ML estimates (not calculations):

ML-PBEsol run on hexagonal TiMo2C3 (P63/mmc, No. 194) finished: resistivity at 300 K = 25.1 μΩ cm
ML-PBEsol run on Rh2Be9 (Cm) finished: resistivity at 300 K = 23.7 μΩ cm
ML-r²SCAN run on orthorhombic Fe6GaAs (Pmma, No. 51) finished: resistivity at 300 K = 33.7 μΩ cm
ML-r²SCAN run on cubic Ba3Rh4Ga4 (I-43m, No. 217) finished: resistivity at 300 K = 67 μΩ cm
ML-r²SCAN run on trigonal Fe2N (P-31m, No. 162) finished: resistivity at 300 K = 76 μΩ cm
ML-r²SCAN run on orthorhombic Ge2Cu (Fddd, No. 70) finished: resistivity at 300 K = 15.7 μΩ cm
ML-r²SCAN run on LaCeSc4Pd2 (Immm) finished: resistivity at 300 K = 102 μΩ cm
ML-r²SCAN run on tetragonal Mo3Si2 (P4/mbm, No. 127) finished: resistivity at 300 K = 50 μΩ cm
ML-PBEsol + SOC run on tetragonal Ta9CrC11 (I4, No. 79) finished: resistivity at 300 K = 40.1 μΩ cm
ML-PBEsol + SOC run on La6CBi2N (Fm-3m) finished: resistivity at 300 K = 54 μΩ cm
ML-r²SCAN run on orthorhombic HfSb2 (Cmcm, No. 63) finished: resistivity at 300 K = 39.8 μΩ cm
ML-PBEsol run on FePt5 (Cmmm) finished: resistivity at 300 K = 11.9 μΩ cm